Surrogate-model predictions

formula; case; theory; binding energy (positive if they attract) (Y_Hf(-1) + Fe_i(+4) → Y_Hf–Fe_i(+3)) [eV]
monoclinic HfO2; complex of Y at a Hf site and an extra, interstitial Fe atom; ML-estimated HSE06; 1.21